Machine-learning estimates, not calculations

At the ML-predicted r2SCAN+rVV10 level, a hexagonal YSi2(10-10)/NdPt2(110) junction shows an ideal work of separation (W_sep) of 3.2 J m⁻². At the ML-predicted r2SCAN+rVV10 level, Ag(111) on a Co-terminated CoSi(111) substrate (remark: this method has passed no lab check, and failed one on pairs that react) shows a separation work of 2.1 J m⁻². According to ML-predicted r2SCAN+rVV10, I4mm BaSrTi2O6(110) [perovskite (100)] on Pmc21 InGaN2(100) [wurtzite (11-20)] has an ideal work of separation (W_sep) of 2.7 J m⁻². At the ML-predicted r2SCAN+rVV10 level, a TiAl(110)/Si3Ge(112) [diamond structure (110)] junction (remark: this method failed a lab check: work of separation) shows an ideal work of separation (W_sep) of 2.7 J m⁻².